Estimates, from a fitted model

# ML-estimated formation enthalpy [eV/at.]; ML-estimated bulk modulus [GPa]; ML-estimated Debye temperature θ_D [K]
Ta2Al is -0.24 190 339
AlHCl2 is -1.28 15 266
LiNO2 is -1.00 26 359
Ce4Er6Hg3S18 is -1.95 73 245
SrFe4O7 (C2/c, #15) is -1.99 130 450
Rh17Si4 is -0.36 250 370
Al17Si4 is -0.03 80 419
Cs2RbErCl6 is -2.50 18 161